1. Nb2C(0001) surface in P-3m1: ML-r2SCAN+rVV10 surface energy 2.9 J/m^2
2. TaNb3Rh2O12(112) surface in Immm: ML-r²SCAN surface energy 1.0 J/m^2
3. La4PtAl12 in Im-3m, (211) surface: ML-GGA-PBEsol surface energy 1.2 J/m^2
4. BiYTe3 in R3m, (0001) surface: ML-r2SCAN+rVV10 surface energy 0.1 J/m^2
5. Bi2ZnV2O9 in Cmc21, (010) surface: ML-r2SCAN+rVV10 surface energy 0.7 J/m^2
6. Fe3Ga2Ge(110) surface in Cmmm: ML-r²SCAN surface energy 1.4 J/m^2
7. Rb4Be3O5(10-1) surface in C2/c: ML-r²SCAN surface energy 0.4 J/m^2
8. Y8BSe3S4 in R-3m, (0001) surface: ML-r2SCAN+rVV10 surface energy 1.4 J/m^2
9. Gd3Hg5(010) surface in Cmcm: ML-r²SCAN surface energy 0.9 J/m^2
10. Sr2PdMn6(223) surface in Cmce: ML-r²SCAN surface energy 1.0 J/m^2
11. HfZr2C in C2221, (131) surface: ML-r²SCAN surface energy 2.0 J/m^2
12. ScMgZn4 in P6/mmm, (20-21) surface: ML-r²SCAN surface energy 1.3 J/m^2
13. BaPb2 in R-3m, (0001) surface: ML-r²SCAN surface energy 0.5 J/m^2
14. Li3NbO4(120) surface in Pnma: ML-r2SCAN+rVV10 surface energy 0.7 J/m^2
15. RbCuO2(10-1) surface in C2/m: ML-r2SCAN+U surface energy 0.2 J/m^2
16. CaS(10-11) surface in P6_3/mmc: ML-r2SCAN+rVV10 surface energy 1.0 J/m^2
17. Mn3FeTe2(101) surface in Fmm2: ML-r²SCAN surface energy 0.4 J/m^2
18. ordered Zr0.75Ti0.25Se2(100) surface in P2_1/c: ML-r²SCAN surface energy 0.1 J/m^2
19. CrMo2Tc3(02-21) surface in P-3m1: ML-r2SCAN+rVV10 surface energy 3.4 J/m^2
20. LaBi6 in P4/mmm, (101) surface: ML-r²SCAN surface energy 0.3 J/m^2
21. Al6Re4Bi3Te3(101) surface in P-1: ML-r²SCAN surface energy 0.6 J/m^2
22. Y2GaHf3N3(100) surface in Cmcm: ML-r²SCAN surface energy 2.0 J/m^2
23. triclinic double perovskite Sr2MgMoO6(01-1) surface: ML-r²SCAN surface energy 1.2 J/m^2
24. BaPtO3 in C2/c, (110) surface: ML-r²SCAN surface energy 0.7 J/m^2